Output of a DFT surrogate for possibly hypothetical materials.

formula, symmetry, functional, result
Rh-Al compound Rh₃Al₂, I4/mmm, ML-r2SCAN, plasma frequency along the direction where it is highest 5.98 eV
Sc-Au-Ag compound ScAuAg, P4/nmm, ML-r2SCAN, universal anisotropy 1.42
KNa₂CaF₅ (potassium sodium calcium fluoride), Immm, ML-r2SCAN + spin-orbit coupling, CB spin splitting 0.0 meV
Mg8Al5N10I, Imma, ML-r2SCAN, phonon free energy at 1000 K -162 meV per atom